crystal  symmetry  system  method  remark  result
rhombohedral RhAl6  R-3m  -  ML-r2SCAN  -  shear modulus 54 GPa
Zr impurity in Ir at T = 500 K  -  -  ML-r2SCAN  -  free energy of segregation to grain boundaries -0.8 eV
tetragonal Ho2Ta3Sb3O15  P4_2/mnm  antimony vacancy diffusion, ion charge: 1, path: the easiest  ML-r2SCAN on a learned potential's paths  -  migration barrier 2.1 eV
monoclinic BiSbTe3  P2/m  P_{i}  an ML model of the study of a defect (r2SCAN+rVV10, against HSE06's band edges)  further charges may be stable  defect's formation energy in mid-gap, under the growth that favours it 1.7 eV
AuIn2 on CdSe(10-10)  -  -  ML-r2SCAN with HSE06 band edges  this method failed a lab check  electron barrier -0.1 eV
(Ta,Tl)O_x-inserted amorphous SiO2/HfO2 (inserted cations: 50% Ta, 50% Tl)  -  -  ML-r2SCAN  a learned potential made the glass; this method failed a lab check; the HfO2 is largely crystalline  threshold shift -0.67 V
tetragonal SrMg2Hf2O7  I4/mmm  -  ML-r2SCAN  without LO-TO splitting  highest zone-center phonon 776 cm⁻¹
AlSb  P42/mnm  -  ML-r2SCAN  -  hole mass 0.5 m_e
orthorhombic Sr3Pd2Ag2Ge4  Immm  -  ML-r2SCAN  -  formation energy -0.6 eV per atom
AlSi  P212121  -  ML-LDA  -  shear modulus 48 GPa
Dy2Zn2O5/4H-SiC heterojunction  -  -  ML-r2SCAN with hybrid band edges  a learned potential made the glass; this method failed a lab check; 4f levels left out  electron barrier -0.9 eV
tetragonal PuC4  P4/mbm  -  ML-r2SCAN  -  bulk modulus 127 GPa